Machine-learning estimates for possibly hypothetical materials (not calculations):

Formula, Space group, Case, Functional, Ionization potential [eV]
LiBa4BiTe3, "Pnma, No. 62", (102) surface plane, ML-r2SCAN+rVV10, 3.61